However they are worded, all statements below give machine-learned estimates of the named method's results, not calculations or measurements. Some random noise has been added.

We consider a Ni substitutional paired with interstitial Pt in C (Fd-3m), for which the estimated DFT-HSE06 binding energy E_b (energy cost of separating the pair) for neutral defects is 6.4 eV.
Entry for the vacancy-Ru pair (V$_\text{O}$–Ru$_\text{i}$) in rutile germanium dioxide: estimated DFT-HSE06 complex binding energy (neutral defects, isolated defects minus complex) = about 2.95 eV.
Within the estimated DFT-HSE06 approximation, the defect-defect binding energy for O on the Se sublattice directly beside a single Mo adatom in ML WSe₂ (remark: all defects neutral) takes the value 0.46 eV.
Note on La on Ca's site next to interstitial Ag in CaF2 (Fm-3m): binding energy of the complex (neutral defects, positive = bound) with estimated DFT-HSE06 is 0.1 eV.
With the estimated DFT-HSE06 functional, the binding energy (positive if they attract) (between neutral defects) for Cl on O's site next to Pd on La's site in rhombohedral LaAlO3 (R-3c) works out to 2.8 eV.
For a system consisting of the (Na_i–B_i) defect complex in α-SnO (P4/nmm), the estimated DFT-HSE06 binding energy for neutral pair from neutral constituents (positive if bound) is 1.15 eV.
For reference, the estimated DFT-HSE06 binding energy (positive if they attract) (between neutral defects) for a vacancy of Ge next to Sn on Ge's site in alpha-quartz GeO2 (P3121) is 2.7 eV.
Modelling vanadium on a lattice site neighboring Hf on a lattice site in cubic carbon (Fd-3m) with estimated DFT-HSE06, one finds that the binding energy Eb for neutral pair from neutral constituents (positive if bound) is about 2.68 eV.
For the Ca–C complex (Ca_Si–Cᵢ) in quartz (SiO₂) (P3₂21), the estimated DFT-HSE06 pairing energy (positive if bound) for neutral defects is about 4.8 eV.
For interstitial Hf next to interstitial vanadium in ZrSiO4 (I41/amd), we find the estimated DFT-HSE06 pair binding energy (neutral pair from neutral constituents, positive if bound) to be about 0.4 eV.
Note that the estimated DFT-HSE06 association energy (neutral pair from neutral constituents, energy released on pairing) for the Bi-In pair (Bi_B–In_B) in c-BN is 0.3 eV.
